Machine-learning estimates, not calculations

* Si (silicon), Ag_{Si}-Se_{Si} associate: ML-estimated hybrid DFT (HSE06) binding energy (positive if they attract) (Ag_Si(0) + Se_Si(+1) → Ag_Si–Se_Si(+1)) 1.76 eV